Machine-learning estimates, not calculations

Q: What does estimated HSE06 give for the 0 state of mobile interstitial P in 4H-SiC?
A: The hopping barrier for long-range diffusion is 1.64 eV.

Task: estimate the ML-HSE06 result for Nb on Hf's site next to Zr on Hf's site in monoclinic HfO2.
Answer: binding energy of the complex formed via Nb_Hf(-1) + Zr_Hf(0) → Nb_Hf–Zr_Hf(-1) 0.02 eV

Task: estimate the ML-predicted HSE06 result for Na occupying one Ga site as a nearest neighbour of Te substituting for O in InGaZnO4 (space group P2/m) (an ordered alloy).
Answer: association energy for Na_Ga(-2) + Te_O(0) → Na_Ga–Te_O(-2) 0.53 eV

Q: What does ML-predicted r2SCAN give for migration of interstitial tantalum in Al2O3 (space group C2/m) (θ-phase, charge +3)?
A: The migration enthalpy is 1.68 eV.

Task: estimate the ML-estimated r2SCAN result for Sb_Zr with a neighbouring V_Zr with charge -3 in ZrO2 (space group P21/c) (monoclinic).
Answer: rate-limiting migration barrier 2.76 eV

Task: estimate the estimated HSE06 result for F on N's site next to Sn on Ga's site in wurtzite GaN.
Answer: neutral binding energy 1.11 eV

Task: estimate the ML-HSE06 result for the K_Ti-N_i pair in rutile TiO2 (remark: shallow levels aren't counted).
Answer: energy of the +3/+2 transition below the conduction band bottom 2.85 eV

Q: What does ML-HSE06 give for iodine substituting for oxygen beside an arsenic atom occupying an indium site in bixbyite In2O3 (space group Ia-3)?
A: The binding energy at E_F = the host's own trapped hole's level is -1.09 eV.